## YBiAl2S6 (R3)
ML-r²SCAN+U results
vibrational contribution to the free energy at 1000 K: -340 meV/atom

## Pd2RuSi4 (R-3m)
ML-DFT (r2SCAN) results
estimated band gap with SOC: 0.0 eV

## KLiMn2P2Se6O2 (P-1)
ML-r²SCAN shifted to the HSE06 gap results
optical birefringence (λ → ∞): 0.24

## Rb4Tc2I8Br3Cl (P3)
ML-r²SCAN+rVV10 shifted to the HSE06 gap results
real part of the complex refractive index at 589 nm: 2.5